Estimated by a model fitted to DFT

{"compound": "tetragonal CuAu(101)/rhombohedral Y2C(0001) junction", "method": "ML-estimated r²SCAN+rVV10", "work of separation [J/m²]": 3.12}
{"compound": "orthorhombic CoGe2(201)/cubic Th3Sb4(110) junction", "method": "ML-estimated r²SCAN+rVV10", "remark": "this method failed a lab check: work of separation", "work of separation [J/m²]": 1.59}